These calculated values have been blurred a little, so none is exact

compound; symmetry; case; method; remark; result
monoclinic ZrO2; -; Hf_Zr-Sc_Zr pair; approximate HSE06; -; +2/0 ionization level above the VBM 0.45 eV
4H-SiC; -; Cl in place of one C atom next to P in place of one C atom; approximate HSE06; -; transition level above valence band (+1/0) 2.56 eV
wurtzite AlN; -; missing Al atom beside a B atom occupying an Al site; approximate HSE06; "B_Al–v_Al(+3) can rearrange into a lower defect; the host may rearrange around B_Al–v_Al(+3); B_Al–v_Al can rearrange into a lower defect"; energy of the +3/+1 transition above the valence band top 0.47 eV
wurtzite GaN; P63mc; Mg on the Ga site beside Li substituting for Ga; approximate HSE06; the host may rearrange around Li_Ga–Mg_Ga(0); thermodynamic charge transition level (0/-1) from the valence band 0.91 eV
monoclinic HfO2; P21/c; Si substituting for Hf paired with a H_i interstitial; approximate HSE06; -; energy of the +1/-1 transition above the valence band top 3.36 eV
bixbyite Y2O3; -; hafnium atom occupying an yttrium site next to a missing yttrium atom; approximate HSE06; "the host may rearrange around Hf_Y–v_Y(+2); the host may rearrange around Hf_Y–v_Y(+1)"; transition level above valence band (+2/+1) 1.18 eV
alpha-quartz SiO2; -; substitutional hafnium on the silicon sublattice paired with substitutional nitrogen on the oxygen sublattice; approximate HSE06; -; (0/-1) level measured from the valence band maximum 3.74 eV
zinc-blende InP; -; nearest-neighbor pair of P in place of one In atom and a N atom occupying a P site; approximate HSE06; -; +2/0 ionization level above the VBM 0.41 eV
β-Si3N4; -; Mg in place of one Si atom beside a Hf_Si substitution; approximate HSE06; -; -1/-2 charge-state transition energy above the VBM 1.43 eV
α-Al2O3; R-3c; Hf substituting for Al adjacent to the F_O substitutional defect; approximate HSE06; -; +2/+1 level relative to the VBM 5.18 eV
Hf0.5Zr0.5O2 in hafnia's polar orthorhombic form, with Hf and Zr in alternate (001) planes; -; Al at a site normally held by Zr paired with F substituting for O at nearest-neighbour distance; approximate HSE06; -; -1/-2 level, VBM-referenced 6.15 eV
MgO; Fm-3m; Li on the Mg site next to a V_Mg vacancy; approximate HSE06; the host may rearrange around Li_Mg–v_Mg(+1); position of the +1/0 level above the VBM 0.67 eV